Values estimated by a neural network for known or invented materials (not simulated directly)

Ag2InGaTe4 (I-4, tetragonal), hafnium incorporated on the indium sublattice (HfIn) / ML-DD-RSH-CAM (remark: further charges may be stable) / ε(0/1−) − Ev 1.52 eV
ZrSe3 (P21/m, monoclinic), nitrogen incorporated on the selenium sublattice (NSe) / ML-r2SCAN+rVV10 with HSE06 band edges (remark: further charges may be stable) / ε(0/1−) − Ev 0.46 eV